* In<sub>3</sub>Pt<sub>2</sub>ZnY<sub>2</sub> (P2<sub>1</sub>/c, no. 14): ML-r2SCAN absorption cross section per unit volume of a small sphere in water from 400 to 700 nm 16.7 μm²/μm³
* LaAs<sub>3</sub>B<sub>4</sub>O<sub>12</sub> (R32, no. 155): ML-r2SCAN+U and HSE06 largest squared electromechanical coupling factor for thickness-shear vibration 10.4 %
* Pt<sub>2</sub>FeCr<sub>2</sub>ZnMn<sub>6</sub> (P3m1, no. 156): ML-r2SCAN CIELAB lightness L* 76.5
* Lu8Hf6O23 (P1): ML-r2SCAN mean longitudinal optical phonon energy 65.0 meV